# Machine-learning estimates for materials that may not exist (not calculations)

ML-r2SCAN meta-GGA predicts that Ta2Se on 6H-SiC(0001) has an interfacial energy σ of 1.32 J/m². ML-r2SCAN meta-GGA predicts that Mo<sub>5</sub>Sr<sub>3</sub> [P6<sub>3</sub>/mcm] has an incompressibility of 57 GPa. ML-r2SCAN meta-GGA gives Au<sub>3</sub>La<sub>2</sub>Zn<sub>8</sub> [C2/m] an unscreened plasma frequency of 3.85 eV. ML-r2SCAN meta-GGA predicts that the (110) surface of Zn6RhMn [Pm-3] has an electron work function of 4.17 eV.